Estimates, from a fitted model

For each compound: ML-estimated modulus of rigidity [GPa]; ML-estimated total thermal conductivity [W/(m K)]
SiBa4Sb4: 17.2 0.89
GeB4: 136 36.9
NbCoN: 137 16.8
Sr(HO)2 [P-3m1, #164]: 19.4 8.5
NbAl: 82 32.3
BaF2(H2O)2: 17.2 1.39
TeP2: 19.7 5.6
MnCu2: 44.2 63
Y2Mg2O5: 83 4.00
Ti5.058Mn0.01Ge2.753Al0.179: 79 6.6
Ca0.03Y0.97CrO3: 107 4.36
Ti2In3: 52 13.9
CuRuF6: 19.7 2.77
HgSb4Pb2S9 [C2/m]: 15.6 0.66
Ti0.885Cr0.112O0.0017Au0.0001: 41.0 10.2
Cr2TaSbO8: 115 6.5
KSrSb: 14.9 1.45
NbSr2GdO6: 67 2.25
FeVS: 87 8.5
AlRh0.5Cu0.5: 88 14.5
Zn2C: 87 13.6
SrPbI6: 6.6 0.427
Ga5Ir: 50 6.4
Re2P9: 123 16.4
CaLa2In2O7: 62 2.22
Ta2SiSb: 83 19.5
SnMo2: 87 19.9
CuIr2: 123 52
Ti0.96Cr1.92Mo0.096Ta0.024 [Fd-3m, #227]: 74 36.0
KEu4P2I3: 15.8 1.04
Ce3Zn21.56Cr0.44: 46.8 19.5
Co2GeH2O5: 37.2 3.52